Ag2Eu3HfTiZr2(0 0 1) [I-4m2] by ML-r2SCAN meta-GGA → electron work function 2.6 eV
melt-quenched amorphous Sn–Ge–Zn–O (26 at.% Sn, 4.5 at.% Ge, 4.2 at.% Zn and 65.3 at.% O) by ML-r2SCAN meta-GGA (remark: a learned potential made the glass) → static relative permittivity 14
Ag2O5S2(3 0 -1) [P2_1/m] by ML-r2SCAN meta-GGA → valence band maximum below the vacuum level 6.1 eV
As2Se5Si [C2/m] by ML-r²SCAN+rVV10 → κ_L (avg., isotopically pure, 300 K, r2SCAN-BTE) 1.2 W m⁻¹ K⁻¹
cubic CdS(100)/Si2N2O(010) interface by ML-r²SCAN+rVV10 with HSE06 band edges → ΔE_v (film relative to the substrate) 0.5 eV
CrGaMgO4 [P4_122] by ML-r²SCAN+U (remark: without LO-TO splitting) → ω_max(Γ) 718 cm^-1
Al4SrZn9 [R3c] by ML-r2SCAN meta-GGA → incompressibility 77 GPa
Ti12H22C29S8N9 [P3m1] by ML-r²SCAN+rVV10 → plasma frequency ω_p 1.2 eV
OPt3Sb4Sr2 [P-4m2] by ML-r²SCAN+rVV10 → formation energy from the elements -1.0 eV/atom
C6Hf6Nb2S4TiV2 [P4/nmm] by ML-r2SCAN meta-GGA → plasma frequency ω_p 3.3 eV
GeMnTa [P-62m] by ML-DFT (PBEsol) → incompressibility 222 GPa
Nb7ReRu8(1 0 0) [Fm-3m] by ML-DFT (PBEsol) → E_surf 2.7 J/m^2
Sr2GaSO6 [P21] by ML-HSE06 hybrid DFT → clamped-ion dielectric permittivity ε(∞) 3.0
LaMg2(111)/ScNbO4(010) stack by ML-r²SCAN+rVV10 (remark: this method failed a lab check) → W_sep 1.7 J/m^2
Cc Cu2SnS3(010) on Fm-3m RbH(100), fit 4 by ML-r²SCAN+rVV10 with HSE06 band edges → ΔE_v (film relative to the substrate) 0.7 eV
melt-quenched amorphous Si–Sr–Al–O (21.2 at.% Si, 10.6 at.% Sr, 6.1 at.% Al and 62.1 at.% O) by an ML model of a learned potential → dens. 3.0 g cm⁻³